Learned estimates of DFT results (not simulated directly)

- amorphous Nb0.7Ta0.3O2.5 on Ge7Sn: ML-r2SCAN with hybrid band edges (remark: a learned potential made the glass; this method failed a lab check) conduction band offset (insulator relative to the semiconductor) 1.45 eV
- monoclinic SrYCuTeSe₂ (P2₁, monoclinic): ML-HSE06 estimated band-gap energy 1.59 eV
- monoclinic potassium lanthanum protactinium sulfide (K₂La₂PaS₆) (C2/m, monoclinic): ML-r2SCAN+rVV10 m_h* 41 m_0
- rhombohedral iridium rhodium oxide (IrRhO₂) (R3̄m, rhombohedral), (101̄4) facet: ML-r2SCAN surface formation energy 1.36 J/m²
- monoclinic lanthanum terbium cerium telluride (La₁₆Tb₃CeTe₁₂) (P2/m, monoclinic): ML-r2SCAN+rVV10 (remark: 4f levels left out) estimated band-gap energy 0.00 eV
- rhombohedral Sc-Mg-Ag-Al compound Sc₄MgAgAl₂ (R3̄m, rhombohedral): ML-r2SCAN bulk modulus 75 GPa
- TiSi/AlN(0001̄) interface: ML-r2SCAN with HSE06 band edges (remark: this method failed a lab check) n-type SBH 2.15 eV
- I4/mmm TiAl3(001) on P4/nmm LaCuOSe(102): ML-r2SCAN+rVV10 with HSE06 band edges (remark: this method failed a lab check) n-type SBH 1.25 eV